These calculated values have been blurred a little, so none is exact

| Crystal | Space group | Case | Method | Remark | Result |
|---|---|---|---|---|---|
| wurtzite gallium nitride | - | pair made of a Li atom occupying a Ga lattice site and a Sc atom occupying a Ga lattice site | approximate DFT-HSE06 | - | pairing energy for Li_Ga^- + Sc_Ga^0 -> (Li_Ga–Sc_Ga)^- (positive if bound) 0.34 eV |
| bixbyite indium oxide | Ia-3 | pair made of a N atom occupying an O lattice site and a Si atom occupying an In lattice site | approximate DFT-HSE06 | - | pairing energy for Fermi level in the middle of the gap (positive if bound) 0.88 eV |
| monoclinic gallium oxide | - | pair made of an Al atom occupying a Ga lattice site and a Zn atom occupying a Ga lattice site | approximate DFT-HSE06 | - | pairing energy for Al_Ga^0 + Zn_Ga^+ -> (Al_Ga–Zn_Ga)^+ (positive if bound) 0.29 eV |
| hafnon (hafnium silicate) | - | pair made of a N atom occupying an O lattice site and H at an interstitial site | approximate DFT-HSE06 | N_O–H_i(+6) may not be converged; the host may rearrange around N_O–H_i(+6); N_O(+5) may not be converged; the host may rearrange around N_O(+5) | pairing energy for Fermi level at the valence band maximum (positive if bound) -1.34 eV |
| diamond cubic silicon | - | pair made of substitutional S and C at an interstitial site | approximate DFT-HSE06 | S_Si–C_i(0) can rearrange into a lower defect; S_Si–C_i(0) has rearranged away from the named sites; S_Si–C_i can rearrange into a lower defect | pairing energy for S_Si^0 + C_i^0 -> (S_Si–C_i)^0 (positive if bound) 2.82 eV |
| monoclinic hafnium oxide | - | pair made of an In atom occupying a Hf lattice site and a Ta atom occupying a Hf lattice site | approximate DFT-HSE06 | - | pairing energy for In_Hf^- + Ta_Hf^0 -> (In_Hf–Ta_Hf)^- (positive if bound) 0.18 eV |
| zinc-blende SiGe | - | pair made of a P atom occupying a Ge lattice site and a Sn atom occupying a Ge lattice site, atomically ordered alloy | approximate DFT-HSE06 | P_Ge–Sn_Ge(+1) can rearrange into a lower defect; Sn_Ge(0) can rearrange into a lower defect | pairing energy for neutral defects (positive if bound) 0.6 eV |
| HfZrO4 (HZO) | Pc | pair made of a W atom occupying a Hf lattice site and an Y atom occupying a Hf lattice site, atomically ordered alloy | approximate DFT-HSE06 | - | pairing energy for W_Hf^+ + Y_Hf^- -> (W_Hf–Y_Hf)^0 (positive if bound) 0.44 eV |
| w-aluminum nitride | - | pair made of a Li atom occupying an Al lattice site and a S atom occupying a N lattice site | approximate DFT-HSE06 | - | pairing energy for neutral defects (positive if bound) 5.64 eV |
| cubic Y2O3 | Ia-3 | Al on Y's site next to Al on Y's site | approximate DFT-HSE06 | - | pairing energy for neutral defects (positive if bound) 0.47 eV |
| zinc-blende gallium arsenide | - | pair made of a B atom occupying a Ga lattice site and a Si atom occupying a Ga lattice site | approximate DFT-HSE06 | - | pairing energy for B_Ga^0 + Si_Ga^+ -> (B_Ga–Si_Ga)^+ (positive if bound) 0.47 eV |
| zinc-blende ZnS | F-43m | Al on Zn's site next to Cl on S's site | approximate DFT-HSE06 | Al_Zn–Cl_S(+2) is lower with its parts further apart | pairing energy for Al_Zn^+ + Cl_S^+ -> (Al_Zn–Cl_S)^2+ (positive if bound) -0.44 eV |
| alpha-germanium | - | pair made of substitutional Al and substitutional As | approximate DFT-HSE06 | - | pairing energy for Al_Ge^- + As_Ge^+ -> (Al_Ge–As_Ge)^0 (positive if bound) 0.38 eV |
| 4H-silicon carbide | P6_3mc | pair made of a P atom occupying a C lattice site and a vanadium atom occupying a Si lattice site | approximate DFT-HSE06 | - | pairing energy for P_C^+ + vanadium_Si^- -> (P_C–vanadium_Si)^0 (positive if bound) 0.86 eV |
| zinc-blende ZnSe | F-43m | Al on Zn's site next to In on Zn's site | approximate DFT-HSE06 | - | pairing energy for Al_Zn^+ + In_Zn^+ + 2 e⁻ -> (Al_Zn–In_Zn)^0 (positive if bound) 0.36 eV |
| cuprite cuprous oxide | - | pair made of a Cl atom occupying an O lattice site and H at an interstitial site | approximate DFT-HSE06 | - | pairing energy for Cl_O^+ + H_i^+ -> (Cl_O–H_i)^2+ (positive if bound) 0.17 eV |
| low quartz (silica) | - | pair made of a C atom occupying an O lattice site and a C atom occupying an O lattice site | approximate DFT-HSE06 | C_O–C_O(-4) may not be converged | pairing energy for C_O^2- + C_O^2- -> (C_O–C_O)^4- (positive if bound) -2.42 eV |
| alpha-alumina | - | pair made of a N atom occupying an O lattice site and H at an interstitial site | approximate DFT-HSE06 | - | pairing energy for neutral defects (positive if bound) 5.22 eV |
| beta-Si3N4 | P63/m | Ti on Si's site next to a vacancy of Si | approximate DFT-HSE06 | Ti_Si–v_Si(-4) may not be converged; Ti_Si–v_Si can rearrange into a lower defect; v_Si(-4) may not be converged; v_Si can rearrange into a lower defect | pairing energy for Fermi level at the conduction band minimum (positive if bound) -1.28 eV |
| zinc-blende gallium phosphide | F-43m | pair made of a Mg atom occupying a Ga lattice site and H at an interstitial site | approximate DFT-HSE06 | - | pairing energy for neutral defects (positive if bound) 2.56 eV |
| A-type lanthanum oxide | - | pair made of a N atom occupying an O lattice site and a Zr atom occupying a La lattice site | approximate DFT-HSE06 | the host may rearrange around N_O–Zr_La(+6); N_O–Zr_La(+6) may not be converged; the host may rearrange around N_O(+5); N_O(+5) may not be converged | pairing energy for N_O^5+ + Zr_La^+ -> (N_O–Zr_La)^6+ (positive if bound) 0.72 eV |
| baddeleyite (zirconia) | - | pair made of a Ca atom occupying a Zr lattice site and a N atom occupying an O lattice site | approximate DFT-HSE06 | - | pairing energy for Ca_Zr^2- + N_O^4+ -> (Ca_Zr–N_O)^2+ (positive if bound) 1.89 eV |
| rhombohedral LaAlO3 | R-3c | N on O's site next to interstitial H | approximate DFT-HSE06 | - | pairing energy for N_O^3+ + H_i^+ -> (N_O–H_i)^4+ (positive if bound) -0.22 eV |
| InGaZnO4 (IGZO) | P2/m | pair made of an Al atom occupying a Ga lattice site and F at an interstitial site, atomically ordered alloy | approximate DFT-HSE06 | Al_Ga–F_i(+1) can rearrange into a lower defect; Al_Ga–F_i can rearrange into a lower defect; F_i(+1) can rearrange into a lower defect; F_i can rearrange into a lower defect | pairing energy for Al_Ga^0 + F_i^+ -> (Al_Ga–F_i)^+ (positive if bound) 0.4 eV |